Machine-learning estimates, not calculations

Formula, Symmetry, Case, Theory, Remark, Result
SiC (silicon carbide), P63mc, "interstitial Fe (Fe(i)) diffusion, 4H, charge state +3", ML-predicted r2SCAN, -, migration barrier 2.74 eV
diamond (carbon), -, Ge–Ga complex (Ge(C)–Ga(C)), ML-predicted HSE06, -, "complex binding energy (Ga(C)⁻¹ + Ge(C)⁰ ⇌ (Ga(C)–Ge(C))⁻¹, positive if bound) -2.73 eV"
alpha-alumina, R-3c, Be–Sn complex (Be(i)–Sn(Al)), ML-HSE06, shallow levels aren't counted, charge-state transition level (+3/+1) referenced to the VBM 4.28 eV
rutile titanium dioxide, P42/mnm, H–Sc complex (H(i)–Sc(Ti)), ML-predicted HSE06, -, "complex binding energy (neutral pair from neutral constituents, positive if bound) 2.92 eV"
HfO2 (hafnium oxide), Pca21, "interstitial Cu (Cu(i)) diffusion, polar orthorhombic, charge state 0", ML-estimated HSE06, -, migration barrier 1.23 eV
wurtzite aluminum nitride, -, Ti–P complex (Ti(Al)–P(N)), ML-HSE06, shallow levels aren't counted, charge-state transition level (+3/+2) under the CBM 5.53 eV
monoclinic ZrO2, P21/c, Be on Zr's site next to Mg on Zr's site, surrogate HSE06, shallow levels aren't counted, charge-state transition level (+1/0) referenced to the VBM 0.63 eV
GaSb (gallium antimonide), F-43m, "interstitial Co (Co(i)) diffusion, zinc-blende, charge state +1", estimated HSE06, -, migration barrier 0.45 eV
BN, P63/mmc, "Cr migration by the interstitial mechanism, hexagonal, charge +2", ML-predicted r2SCAN, -, migration barrier 0.5 eV
beta-gallium oxide, -, K–H complex (K(i)–H(i)), surrogate HSE06, -, "complex binding energy (Fermi level at the host's own trapped hole's level, positive if bound) -0.21 eV"
c-indium oxide, -, vacancy–P complex (Vac(In)–P(O)), ML-estimated HSE06, shallow levels aren't counted, charge-state transition level (+4/+2) referenced to the VBM 1.72 eV
YOF, R-3m, "Mn migration by the interstitial mechanism, rhombohedral, charge 0", ML-estimated r2SCAN, -, migration barrier 1.86 eV
tetragonal strontium titanate, I4/mcm, N–Mo complex (N(i)–Mo(Sr)), ML-estimated HSE06, shallow levels aren't counted, charge-state transition level (+1/0) referenced to the VBM 2.46 eV
diamond cubic silicon, -, vanadium interstitial defect paired with interstitial Si, ML-HSE06, shallow levels aren't counted, charge-state transition level (+1/0) referenced to the VBM 0.78 eV
rutile GeO2, P42/mnm, Be on Ge's site next to interstitial H, ML-HSE06, shallow levels aren't counted, charge-state transition level (0/-1) referenced to the VBM 0.85 eV
diamond-cubic germanium, -, Ta–C complex (Ta(Ge)–C(Ge)), surrogate HSE06, -, "complex binding energy (EF at the CBM, positive if bound) 0.3 eV"